{"formula": "amorphous 68.5HfO2·12.4Ta2O5·19.1WO3", "xc": "ML-r2SCAN", "remark": "a learned potential made the glass", "ε(0)": 16.6}
{"formula": "amorphous Mo88O12 at 2.725 g/cm³", "xc": "ML-r2SCAN", "remark": "a learned potential made the glass", "ε(0)": 17.3}
{"formula": "amorphous 49.1Ta2O5·14.9Bi2O3·24.6GeO2·11.4Nb2O5", "xc": "ML-r2SCAN", "remark": "a learned potential made the glass", "ε(0)": 18.8}
{"formula": "a-Si29Te71", "xc": "ML-r2SCAN", "remark": "a learned potential made the glass", "ε(0)": 11.6}
{"formula": "a-Y0.79Al0.21O0.83N0.447", "xc": "ML-r2SCAN", "remark": "a learned potential made the glass", "ε(0)": 18.8}
{"formula": "a-B0.74La0.14Y0.12O1.11N0.26", "xc": "ML-r2SCAN", "remark": "a learned potential made the glass", "ε(0)": 9.4}
{"formula": "a-(SnO2)0.863(Ga2O3)0.053(WO3)0.084", "xc": "ML-r2SCAN", "remark": "a learned potential made the glass", "ε(0)": 14.5}
{"formula": "amorphous Sn60In40 oxide", "xc": "ML-r2SCAN", "remark": "a learned potential made the glass", "ε(0)": 15.3}
{"formula": "amorphous W83In14Fe3 oxynitride with 35% N", "xc": "ML-r2SCAN", "remark": "a learned potential made the glass", "ε(0)": 16.2}
{"formula": "amorphous In79Ge13Al8 oxide", "xc": "ML-r2SCAN", "remark": "a learned potential made the glass", "ε(0)": 14.7}
{"formula": "a-In11Sb53Se36", "xc": "ML-r2SCAN", "remark": "a learned potential made the glass", "ε(0)": 38.6}
{"formula": "amorphous As46Ge33Te21", "xc": "ML-r2SCAN", "remark": "a learned potential made the glass", "ε(0)": 22.4}